Surrogate-model predictions

surrogate HSE06 gives interstitial Ni paired with an O_i interstitial in monoclinic ZrO2 a complex binding energy for total charge +2 of 0.28 eV. ML-HSE06 gives the La-on-Hf substitution next to the Cu-on-Hf substitution in monoclinic HfO2 [P21/c] (remark: shallow levels aren't counted) a transition level above valence band (-1/-2) of 1.51 eV.